{"formula": "calcium molybdate", "sg": "I41/a", "case": "V_O, under the most favorable growth conditions for the defect", "xc": "ML-r²SCAN with HSE06 band edges", "remark": "further charges may be stable", "formation energy with the Fermi level at midgap [eV]": 0.67}
{"formula": "ordered Cd0.5Hg0.5Se", "sg": "I-42d", "case": "V_Hg, under the most favorable growth conditions for the defect", "xc": "ML-r²SCAN+rVV10 with HSE06 band edges", "remark": "further charges may be stable", "formation energy with the Fermi level at midgap [eV]": 1.56}